compound, symmetry, method, phonon band center [cm⁻¹]
C14H15N3O3, No. 2, ML-r2SCAN+rVV10, 1122
CdBaF2, No. 166, ML-DFT-r2SCAN, 138
CrGeFeO6, P42nm, ML-r2SCAN+U, 415
TaNaO2F2, No. 14, ML-DFT-r2SCAN, 315
Ag3Bi3PbBr16, P2/m, ML-r2SCAN+rVV10, 87
Al3PtSr, No. 107, ML-DFT-r2SCAN, 186
YAsB2O6, No. 148, ML-r2SCAN+U, 503
ordered Cs0.5K1.5MoO4, No. 2, ML-DFT-r2SCAN, 297
CrBiO4F, No. 12, ML-DFT-r2SCAN, 344
Rh2Rb3I9, No. 18, ML-DFT-r2SCAN, 87
Ba3SrY2Mo2O12, P21/c, ML-r2SCAN+U, 286
V2Zr18O41, No. 2, ML-r2SCAN+U, 379
Ag12CdSr2Te3S6, No. 4, ML-r2SCAN+rVV10, 118
KGe3As3, No. 62, ML-r2SCAN+rVV10, 158
RbSbO5H4, No. 2, ML-DFT-r2SCAN, 836
BaPb2(GeO3)2F2, R-3m, ML-r2SCAN+rVV10, 302